Surrogate-model predictions

formula	space group	system	theory	remark	result
rutile (TiO2)	-	pair made of a Se-on-O substitution and an O vacancy defect	ML-estimated HSE06	shallow levels aren't counted	(+4/+2) charge transition level above the VBM 1.18 eV
monoclinic HfO2	P21/c	C on O's site next to interstitial Be	ML-predicted HSE06	shallow levels aren't counted	(+6/+2) charge transition level above the VBM 2.23 eV
MgO (magnesium oxide)	-	pair made of a C-on-O substitution and the H interstitial	estimated HSE06	shallow levels aren't counted	(+5/+3) charge transition level above the VBM 1.02 eV
hexagonal La2O3	P-3m1	pair made of a Ga-on-O substitution and the F interstitial	ML-HSE06	shallow levels aren't counted	(-2/-3) charge transition level above the VBM 4.53 eV
beta-Ga2O3	-	pair made of a P-on-O substitution and the F interstitial	ML-predicted HSE06	shallow levels aren't counted	(+2/0) charge transition level above the VBM 2.18 eV
α-quartz SiO2	P3221	interstitial K next to interstitial K	ML-HSE06	shallow levels aren't counted	(+2/0) charge transition level above the VBM 5.05 eV
hexagonal BN	-	pair made of the Cr interstitial and the H interstitial	surrogate HSE06	shallow levels aren't counted	(+1/0) charge transition level above the VBM 3.29 eV
Si	-	pair made of substitutional As and the Cr interstitial	ML-predicted HSE06	shallow levels aren't counted	(+2/+1) charge transition level above the VBM 0.61 eV
monoclinic ZrO2	-	pair made of a Cu-on-Zr substitution and a F-on-O substitution	surrogate HSE06	shallow levels aren't counted	(+2/+1) charge transition level above the VBM 0.24 eV
ZnTe (zinc telluride)	-	pair made of a C-on-Zn substitution and the Li interstitial	ML-HSE06	shallow levels aren't counted	(+3/+1) charge transition level above the VBM 0.39 eV
CaF2	Fm-3m	N on F's site next to O on F's site	ML-predicted HSE06	shallow levels aren't counted	(-2/-3) charge transition level above the VBM 6.06 eV
ordered Hf0.5Zr0.5O2	Pc	pair made of a Ca-on-Zr substitution and a Sc-on-Hf substitution, an ordered alloy	ML-predicted HSE06	shallow levels aren't counted	(0/-1) charge transition level above the VBM 1.01 eV
α-Al2O3	R-3c	N on O's site next to Sr on Al's site	estimated HSE06	shallow levels aren't counted	(+3/+2) charge transition level above the VBM 0.59 eV
rutile SnO2	P42/mnm	In on Sn's site next to Li on Sn's site	ML-estimated HSE06	shallow levels aren't counted	(0/-1) charge transition level above the VBM 1.06 eV
InP (indium phosphide)	-	pair made of a Be-on-In substitution and a Cl-on-P substitution	surrogate HSE06	shallow levels aren't counted	(0/-1) charge transition level above the VBM 1.35 eV
4H-SiC	P63mc	pair made of a Cl-on-Si substitution and a C vacancy defect	ML-estimated HSE06	shallow levels aren't counted	(-1/-2) charge transition level above the VBM 3.06 eV
sinoite (Si2N2O)	-	pair made of a Ga-on-Si substitution and a Li-on-Si substitution	ML-HSE06	shallow levels aren't counted	(0/-1) charge transition level above the VBM 1.39 eV
Ge	-	pair made of substitutional In and substitutional Zn	ML-HSE06	shallow levels aren't counted	(-2/-3) charge transition level above the VBM 0.61 eV
rhombohedral LaAlO3	R-3c	W on Al's site next to a vacancy of La	ML-predicted HSE06	shallow levels aren't counted	(+3/+2) charge transition level above the VBM 0.03 eV
2H-WSe2	P63/mmc	Na on W's site next to interstitial Na	ML-predicted HSE06	shallow levels aren't counted	(-2/-3) charge transition level above the VBM 1.12 eV
zircon-type HfSiO4	-	pair made of a La-on-Hf substitution and an Y-on-Si substitution	surrogate HSE06	shallow levels aren't counted	(+1/0) charge transition level above the VBM 0.51 eV
alpha-quartz GeO2	P3121	Nb on Ge's site next to P on Ge's site	surrogate HSE06	shallow levels aren't counted	(+2/+1) charge transition level above the VBM 3.78 eV
AlN (aluminum nitride)	-	pair made of a Ba-on-Al substitution and the Cr interstitial	ML-estimated HSE06	shallow levels aren't counted	(0/-1) charge transition level above the VBM 4.45 eV
GaAs (gallium arsenide)	-	pair made of a P-on-Ga substitution and a W-on-Ga substitution	ML-predicted HSE06	shallow levels aren't counted	(0/-1) charge transition level above the VBM 1.32 eV
GaP (gallium phosphide)	-	pair made of a Be-on-Ga substitution and the vanadium interstitial	estimated HSE06	shallow levels aren't counted	(+1/0) charge transition level above the VBM 1.06 eV
cubic BAs	F-43m	pair made of a Cd-on-B substitution and a Zn-on-B substitution	ML-predicted HSE06	shallow levels aren't counted	(+1/0) charge transition level above the VBM 0.13 eV
GaN (gallium nitride)	-	pair made of a Hf-on-Ga substitution and a Sb-on-Ga substitution	ML-estimated HSE06	shallow levels aren't counted	(+3/+2) charge transition level above the VBM 2.83 eV
c-In2O3	-	pair made of a Ge-on-In substitution and the C interstitial	ML-HSE06	shallow levels aren't counted	(+3/+1) charge transition level above the VBM 2.05 eV
zinc-blende Si0.5Ge0.5	F-43m	pair made of a P-on-Si substitution and a W-on-Si substitution, an ordered alloy	estimated HSE06	shallow levels aren't counted	(0/-1) charge transition level above the VBM 1.05 eV
cubic Sc2O3	-	pair made of a Be-on-Sc substitution and a Cu-on-Sc substitution	ML-predicted HSE06	shallow levels aren't counted	(-1/-2) charge transition level above the VBM 2.07 eV
AlAs (aluminum arsenide)	-	pair made of a C-on-Al substitution and a Ti-on-Al substitution	surrogate HSE06	shallow levels aren't counted	(+2/+1) charge transition level above the VBM 0.63 eV
β-Si3N4	-	pair made of a P-on-Si substitution and a Zr-on-Si substitution	surrogate HSE06	shallow levels aren't counted	(-2/-3) charge transition level above the VBM 5 eV